{"compound": "Cmcm ScGe2(010) on F-43m GaAs(110)", "method": "ML-r²SCAN+rVV10", "remark": "this method failed a lab check", "work of separation (WoS) [J m-2]": 1.45}
{"compound": "SrIrSc4", "space_group": "Pmma", "system": "point defect V_Sr^0, Sr-rich", "method": "ML-r²SCAN", "energy of formation [eV]": 1.57}
{"compound": "MgTiO3(10-14)/KNbO3(010) interface", "method": "ML-r²SCAN+rVV10 with HSE06 band edges", "VBO (MgTiO3 − KNbO3) [eV]": -0.37}
{"compound": "SrAgGa3", "space_group": "I-4m2", "method": "ML-r²SCAN", "bulk modulus K [GPa]": 62}
{"compound": "V3Sb2", "space_group": "P4/mbm", "method": "ML-r²SCAN", "intrinsic resistivity at 300 K [μΩ cm]": 128}
{"compound": "La9Y7Zr2Sn10", "space_group": "P31m", "method": "ML-r²SCAN", "Drude plasma frequency [eV]": 1.46}
{"compound": "BaCuZnPTe", "space_group": "Pnma", "system": "point defect H_i", "method": "an ML model of the study of a defect (r²SCAN, against HSE06's band edges)", "remark": "further charges may be stable", "defect formation energy for a midgap Fermi level, minimized over the allowed atomic chemical potentials [eV]": 1.47}
{"compound": "Ca4Zn2SiO4", "space_group": "Pm-3m", "system": "point defect V_Ca", "method": "ML-HSE06", "remark": "further charges may be stable", "(0/-1) acceptor level above the valence band [eV]": 0.04}
{"compound": "tristrontium silicate (Sr3SiO5)", "space_group": "P4/ncc", "system": "point defect Eu_Sr", "method": "ML-r²SCAN with HSE06 band edges", "remark": "further charges may be stable", "(+1/0) donor level above the valence band [eV]": 2.61}
{"compound": "Y6Hf4H10N5", "space_group": "Pm", "method": "ML-r²SCAN", "Drude plasma frequency [eV]": 2.46}
{"compound": "Rh(001) on C(110) (diamond structure)", "method": "ML-r²SCAN+rVV10 with HSE06 band edges", "Schottky barrier to the conduction band [eV]": 4.10}
{"compound": "rubidium tetrabromopalladate (Rb2PdBr4)", "space_group": "P4/mmm", "method": "ML-r²SCAN+rVV10", "hole effective mass [m0]": 5.1}
{"compound": "Ag2Ga2TeSe3", "space_group": "C2", "system": "point defect N_Se", "method": "ML-HSE06", "remark": "further charges may be stable", "(0/-1) acceptor level above the valence band [eV]": 0.04}
{"compound": "Ti3Li4AlH", "space_group": "Pmmm", "method": "ML-GGA-PBEsol", "formation enthalpy [eV per atom]": -0.07}
{"compound": "amorphous La52Ca48 oxide", "method": "ML-r²SCAN", "remark": "a learned potential made the glass", "total dielectric constant (electronic + ionic)": 20.3}
{"compound": "FeCoB glass (atomic ratio Fe:Co:B = 59:25:16)", "method": "ML-r²SCAN", "remark": "a learned potential made the glass; the modulus is about 15% above a fully relaxed glass's", "Young's modulus (Y) [GPa]": 169}
{"compound": "K(110) on Al2O3(01−12) (corundum structure)", "method": "ML-r²SCAN+rVV10", "remark": "this method failed a lab check", "interfacial cleavage energy [J m-2]": 0.57}
{"compound": "TbZn(110) contact to rhombohedral Al2O3(01-12), fit 2", "method": "ML-r²SCAN+rVV10 with HSE06 band edges", "remark": "this method failed a lab check; 4f levels left out", "Schottky barrier to the conduction band [eV]": 3.21}
{"compound": "amorphous Mg30.4Y15.7O53.9", "method": "an ML model of a learned potential", "ρ_mass [g/cm³]": 3.90}
{"compound": "HfNbCo2Bi3O13", "space_group": "P21", "method": "ML-r²SCAN", "G [GPa]": 77}
{"compound": "Fe4CoCuP6O24", "space_group": "P2/c", "system": "at 300 K", "method": "ML-r²SCAN+U", "lattice thermal conductivity κl in the absence of isotopic disorder [W m-1 K-1]": 2.74}
{"compound": "amorphous B16.7Si15.3Ba13.1O26.9N28", "method": "ML-r²SCAN+rVV10", "remark": "a learned potential made the glass", "Young's modulus (Y) [GPa]": 61}
{"compound": "Rb5Y3Sc2Te10", "space_group": "P-1", "system": "point defect Cl_Te", "method": "ML-HSE06", "remark": "further charges may be stable", "(+1/0) donor level above the valence band [eV]": 1.72}
{"compound": "Cu3Cd on top of a-HfO2", "method": "ML-r²SCAN", "remark": "a learned potential made the glass", "unrelaxed W_sep [J m-2]": 0.83}